Values estimated by a neural network for materials that may not exist (not first-principles results).

## La3Au (Pnma), (111)-oriented surface
ML-DFT (r2SCAN) results
surface energy σ: 0.85 J m-2

## Y2AgIn2 (Cm)
ML-DFT (r2SCAN) results
estimated VBM–CBM gap: 0.00 eV

## CoP3 (Im-3), O-for-P substitution
ML-hybrid DFT (HSE06) results
remark: further charges may be stable
acceptor ionization energy (0/-): 0.02 eV

## BaSrBiI (P4/mmm), Na-for-Ba substitution
an ML model of the study of a defect (r2SCAN+rVV10, against HSE06's band edges) results
remark: further charges may be stable
mid-gap defect formation energy in the most favourable chemical-potential limit: 0.56 eV

## CaAgSb2 (P4/nmm)
ML-r2SCAN+rVV10 results
plasma energy: 4.56 eV

## TbOF (R-3m), Te-for-F substitution, at the allowed chemical potentials that minimize its formation energy
ML-r2SCAN with HSE06 band edges results
remark: further charges may be stable
formation energy for EF in the middle of the band gap: 3.96 eV

## Nb4W3Rh (Pmmm), (010)-oriented surface
ML-RPBE results
RPBE adsorption energy of C: 0.73 eV

## Ge10H24BrN2NaS5 (C2)
ML-hybrid DFT (HSE06) results
ε∞: 3.38

## PrMo6Au8 (R-3)
ML-DFT (r2SCAN) results
remark: 4f levels left out
estimated VBM–CBM gap: 0.00 eV

## Ga11H11NO5 (P-1)
ML-r2SCAN+rVV10 results
hole effective mass: 3.2 m_e

## SrNi5N3 (Cmcm)
ML-DFT (r2SCAN) results
estimated VBM–CBM gap: 0.00 eV

## I41/a SrMoO4(001) on R-3m RbErO2(10-14)
ML-r2SCAN+rVV10 with HSE06 band edges results
remark: 4f levels left out
valence-band offset (SrMoO4 minus RbErO2): -1.81 eV

## Sr3Sc2MoO9 (C2/m)
ML-DFT (r2SCAN) results
hole effective mass: 2.28 m_e

## Ti2Ga3 on F-terminated diamond(111)
ML-DFT (r2SCAN) results
γ_int: -3.91 J m-2

## La3CoC5Se2 (P4/m)
ML-DFT (r2SCAN) results
ρ(300 K): 73 μΩ cm

## Y10Mo3O24 (C2), O vacancy
ML-r2SCAN with HSE06 band edges results
remark: further charges may be stable
acceptor ionization energy (0/-): 3.36 eV